Estimates for ideal, clean interfaces

Ho(0001) grown on YB₁₂(110) | ML-predicted r2SCAN+rVV10 | work of separation: 4.36 J/m²
Li(110) grown on TiSi₂(021) [Cmcm] | ML-predicted r2SCAN+rVV10 | work of separation: 2.18 J/m²
Fm-3m HgPo(100) on I4/mmm K2UO4(001) | ML-predicted r2SCAN+rVV10 (remark: this method failed a lab check: work of separation) | work of separation: 0.44 J/m²
LuRh₂(110) grown on B₁₃C₂(01-12) | ML-predicted r2SCAN+rVV10 | work of separation: 4.28 J/m²
MgCu₂(100) grown on FeNi₃(100) | ML-predicted r2SCAN+rVV10 | work of separation: 3.69 J/m²
Ti₅Se₄(110) grown on Pd(111) | ML-predicted r2SCAN+rVV10 | work of separation: 2.44 J/m²
PdSe₂(001) grown on CaCd₂As₂(10-11) | ML-predicted r2SCAN+rVV10 | work of separation: 0.53 J/m²
P6/mmm ZrB2(11-20) on I41/a SrMoO4(112) | ML-predicted r2SCAN+rVV10 (remark: this method failed a lab check: work of separation) | work of separation: 1.82 J/m²
WN(10-10) grown on As₂Te₃(001) | ML-predicted r2SCAN+rVV10 (remark: this method failed a lab check: work of separation) | work of separation: 0.5 J/m²
Sr₃Sn₂O₇(100) grown on NaErS₂(10-14) | ML-predicted r2SCAN+rVV10 | work of separation: 1.16 J/m²
Ru₄Si₃(010) grown on ZnSnF₆(01-12) | ML-predicted r2SCAN+rVV10 (remark: this method failed a lab check: work of separation) | work of separation: 0.62 J/m²
Cmcm BaPd(010) on C2/m TiO(20-1) | ML-predicted r2SCAN+rVV10 | work of separation: 0.86 J/m²
WS₂(0001) grown on RbSmSe₂(0001) | ML-predicted r2SCAN+rVV10 | work of separation: 0.28 J/m²
P63/mmc Ti(10-11) on P4/mmm FePt(001) | ML-predicted r2SCAN+rVV10 | work of separation: 6.28 J/m²
Ca(111) on a Ta₂C(01−12) substrate | ML-predicted r2SCAN+rVV10 (remark: this method has passed no lab check, and failed one on pairs that react) | work of separation: 2.23 J/m²
P-6m2 MoP(10-10) on R-3c GaF3(01-12) | ML-predicted r2SCAN+rVV10 (remark: this method failed a lab check: work of separation) | work of separation: 0.42 J/m²
V₃Sb(100) grown on ScS(100) | ML-predicted r2SCAN+rVV10 | work of separation: 1.72 J/m²
CsPbF₃(100) grown on Ba₃In₂O₆(001) | ML-predicted r2SCAN+rVV10 | work of separation: 0.63 J/m²
Im-3m Mo(111) on F-43m ZnS(100) | ML-predicted r2SCAN+rVV10 (remark: this method failed a lab check: work of separation) | work of separation: 2.56 J/m²
SrSn(010) grown on LiZnN(110) | ML-predicted r2SCAN+rVV10 (remark: this method failed a lab check: work of separation) | work of separation: 1.11 J/m²
WTe₂(001) grown on YZn(110) | ML-predicted r2SCAN+rVV10 | work of separation: 1.24 J/m²
NaTmS₂(0001) grown on LaOF(101) | ML-predicted r2SCAN+rVV10 | work of separation: 0.67 J/m²
AcH₂(111) grown on cubic LaAlO₃(110) | ML-predicted r2SCAN+rVV10 (remark: this method failed a lab check: work of separation) | work of separation: 1.19 J/m²
NbTe₄(110) grown on FePt(101) | ML-predicted r2SCAN+rVV10 | work of separation: 1.27 J/m²